Predictions of a model fitted to DFT for known or invented materials (not simulated directly)

[ML-r2SCAN with HSE06's shift] amorphous Mo53Si47 oxynitride with 41% N (remark: a learned potential made the glass; this method failed a lab check): predicted Tauc band gap = 3.2 eV